At the ML-r2SCAN meta-GGA level, a neutral missing Ba atom (v(Ba)) in Au33 Ba4 Ga11 Pd3 Rh1 (C2/m, #12) (Ba-rich) shows an energy of formation of 3.67 eV.

At the ML-r2SCAN+rVV10 level, a neutral Nb vacancy in Nb3AlC (Pm-3m) (Nb-rich) shows an energy of formation of 2.51 eV.

At the ML-r2SCAN meta-GGA level, a neutral Ge vacancy in ZrMnSnGe2Te (Cmcm) (Ge-rich) shows an energy of formation of 1.05 eV.

At the ML-r2SCAN meta-GGA level, a neutral missing C atom (v(C)) in C1 La6 N2 (C2/m, #12) (C-rich) shows an energy of formation of 0.92 eV.

According to ML-r2SCAN meta-GGA, a neutral missing Te atom (v(Te)) in Ag3 In1 K6 Mg1 Te7 (P2₁/m, #11) (Te-rich) has an energy of formation of 2.09 eV.

According to ML-r2SCAN meta-GGA, a neutral missing Rh atom (v(Rh)) in La2 Rh3 W1 (C2/m, #12) (Rh-rich) has an energy of formation of 2.11 eV.

At the ML-r2SCAN meta-GGA level, a neutral missing O atom (v(O)) in O11 Pd4 Sr4 (Amm2, #38) (O-rich) shows an energy of formation of 1.12 eV.

At the ML-r2SCAN meta-GGA level, a neutral Au vacancy in PtAu5Zn6 (Immm) (Au-rich) shows an energy of formation of 0.48 eV.